Estimates for ideal, clean interfaces

orthorhombic Gd₃NbO₇ (100) on pyrochlore La₂Zr₂O₇ (110)
functional: ML-r2SCAN+rVV10
ideal work of separation (W_sep): 2.05 J m⁻²

trigonal La₂O₂S (0001) on rock-salt NiO (100)
functional: ML-r2SCAN+rVV10
ideal work of separation (W_sep): 0.85 J m⁻²

α-MoGe₂ (001) on hexagonal Nb₂GaC (0001)
functional: ML-r2SCAN+rVV10
ideal work of separation (W_sep): 4.21 J m⁻²

Pnma CaTiO3(001) on Pm-3m CsBr(110)
functional: ML-r2SCAN+rVV10
ideal work of separation (W_sep): 0.41 J m⁻²

B2 PrMg (100) on tetragonal WO₃ (001)
functional: ML-r2SCAN+rVV10
remark: this method failed a lab check: work of separation
ideal work of separation (W_sep): 4.08 J m⁻²

rhombohedral LiCoO₂ (101̄4) on cubic MgAl₂O₄ (100)
functional: ML-r2SCAN+rVV10
ideal work of separation (W_sep): 2.06 J m⁻²

cubic CsAu (110) on cubic Rb₂PtCl₆ (100)
functional: ML-r2SCAN+rVV10
ideal work of separation (W_sep): 0.53 J m⁻²

hcp Er (0001) on rhombohedral Bi₂Te₂S (0001)
functional: ML-r2SCAN+rVV10
remark: this method failed a lab check: work of separation
ideal work of separation (W_sep): 1.99 J m⁻²

hexagonal SrPd₅ (112̄1) on hexagonal Ru (0001)
functional: ML-r2SCAN+rVV10
ideal work of separation (W_sep): 3.49 J m⁻²

In (101) in contact with LaGaO₃ (010) (orthorhombic perovskite type)
functional: ML-r2SCAN+rVV10
remark: this method failed a lab check: a work of adhesion's change between two substrates
separation work: 1.59 J m⁻²

cubic K₂Pt (111) on hexagonal GaN (101̄0)
functional: ML-r2SCAN+rVV10
ideal work of separation (W_sep): 0.82 J m⁻²

rutile IrO₂ (101) on orthorhombic PtSi (100)
functional: ML-r2SCAN+rVV10
ideal work of separation (W_sep): 2.9 J m⁻²

cubic Ir₃Ge₇ (100) on orthorhombic ZrSi (010)
functional: ML-r2SCAN+rVV10
ideal work of separation (W_sep): 2.15 J m⁻²

I4/mmm TiAl3(101) on I4/mcm Ta2Ni(110)
functional: ML-r2SCAN+rVV10
ideal work of separation (W_sep): 4.3 J m⁻²

cubic HfN (100) on cubic BeS (110)
functional: ML-r2SCAN+rVV10
remark: this method failed a lab check: work of separation
ideal work of separation (W_sep): 0.86 J m⁻²

body-centered tetragonal In (001) on hexagonal Ti (101̄0)
functional: ML-r2SCAN+rVV10
ideal work of separation (W_sep): 2.95 J m⁻²

tetragonal Ta₂B (001) on hexagonal Mg (0001)
functional: ML-r2SCAN+rVV10
ideal work of separation (W_sep): 2.51 J m⁻²

Ta (110) in contact with Zr-terminated SrZrO₃ (010) (orthorhombic perovskite type)
functional: ML-r2SCAN+rVV10
remark: this method failed a lab check: a work of adhesion's change between two substrates
separation work: 1.98 J m⁻²

fcc Cu (110) on A15 Nb₃Au (100)
functional: ML-r2SCAN+rVV10
ideal work of separation (W_sep): 3.74 J m⁻²

marcasite-type CuSe₂ (101) on cubic PbSe (100)
functional: ML-r2SCAN+rVV10
remark: this method failed a lab check: work of separation
ideal work of separation (W_sep): 0.51 J m⁻²

cubic HoTl (111) on hexagonal Pt₂B (0001)
functional: ML-r2SCAN+rVV10
ideal work of separation (W_sep): 3.3 J m⁻²

Pnma LaAsTe(001) on P-3m1 CaZn2As2(10-11)
functional: ML-r2SCAN+rVV10
ideal work of separation (W_sep): 0.78 J m⁻²

ε-ZnO₂H₂ (001) on cubic MgTe₂ (100)
functional: ML-r2SCAN+rVV10
ideal work of separation (W_sep): 1.22 J m⁻²

Fm-3m Co2MnAl(111) on Pm-3m CoAl(110)
functional: ML-r2SCAN+rVV10
ideal work of separation (W_sep): 4.23 J m⁻²